Estimated by a model fitted to DFT

Q: What does surrogate HSE give for Cu on Hf's site next to interstitial Ni in HfO2 (Pca21)?
A: The binding energy (positive if they attract) (Cu_Hf(-2) + Ni_i(+2) → Cu_Hf–Ni_i(0)) is 1.99 eV.